Neural-network predictions for real and hypothetical materials

Calculations on P63/mmc Zn(0001) on P4/nmm NaMgAs(001), fit 2 with ML-r²SCAN+rVV10 with HSE06 band edges (remark: this method failed a lab check) yield an electron barrier of 0.88 eV.
Calculations on Sb$_{2}$Te$_{3}$ (0001) with a Ti$_{2}$O (0001) overlayer with ML-r²SCAN+rVV10 with HSE06 band edges (remark: this method failed a lab check) yield an electron barrier of -0.30 eV.
Calculations on AlSb (110) with a TiSe (10-10) overlayer with ML-r²SCAN+rVV10 with HSE06 band edges (remark: this method failed a lab check) yield an electron barrier of 0.99 eV.
Calculations on P-3m1 Ag2F(10-10) on P21/c ZrO2(11-1) with ML-r²SCAN+rVV10 with HSE06 band edges (remark: this method failed a lab check) yield an electron barrier of 2.59 eV.
With ML-r²SCAN+rVV10 with HSE06 band edges, we obtain for MgTi$_{2}$O$_{5}$ (001) with a NbIr (110) overlayer (remark: this method failed a lab check) an electron barrier of 0.56 eV.
With ML-r²SCAN+rVV10 with HSE06 band edges, we obtain for P63/mmc Cr2AlC(0001) on R-3 CaPdF6(01-12) (remark: this method failed a lab check) an electron barrier of 1.08 eV.
With ML-r²SCAN+rVV10 with HSE06 band edges, we obtain for P (010) with a TaN (11-20) [P-6m2] overlayer (remark: this method failed a lab check) an electron barrier of 0.26 eV.
With ML-r²SCAN+rVV10 with HSE06 band edges, we obtain for t-HfO$_{2}$ (101) with a CrB (021) overlayer (remark: this method failed a lab check) an electron barrier of 2.35 eV.
Calculations on P63/mmc V2AlC(0001) on P63/mmc SrAgP(10-12) with ML-r²SCAN+rVV10 with HSE06 band edges (remark: this method failed a lab check) yield an electron barrier of 0.61 eV.
Calculations on P42/mnm CoGa3(001) on P3121 BiPO4(10-10) with ML-r²SCAN+rVV10 with HSE06 band edges (remark: this method failed a lab check) yield an electron barrier of 1.78 eV.
With ML-r²SCAN+rVV10 with HSE06 band edges, we obtain for MgO$_{2}$H$_{2}$ (0001) with a ScS (100) overlayer (remark: this method failed a lab check) an electron barrier of 2.93 eV.
With ML-r²SCAN+rVV10 with HSE06 band edges, we obtain for TlInSe$_{2}$ (100) with a HfIr$_{3}$ (110) overlayer (remark: this method failed a lab check) an electron barrier of 0.22 eV.
With ML-r²SCAN+rVV10 with HSE06 band edges, we obtain for AlP (110) with a PdTe$_{2}$ (0001) overlayer (remark: this method failed a lab check) an electron barrier of 0.88 eV.
Calculations on SrTiO$_{3}$ (100) with a Be (10-10) overlayer with ML-r²SCAN+rVV10 with HSE06 band edges (remark: this method failed a lab check) yield an electron barrier of 0.26 eV.
With ML-r²SCAN+rVV10 with HSE06 band edges, we obtain for I-4 Ni3P(110) on P21/c LaTaO4(001) (remark: this method failed a lab check) an electron barrier of 1.57 eV.
Calculations on Bi$_{2}$O$_{2}$Te (101) with a ZrW$_{2}$ (111) overlayer with ML-r²SCAN+rVV10 with HSE06 band edges (remark: this method failed a lab check) yield an electron barrier of -0.58 eV.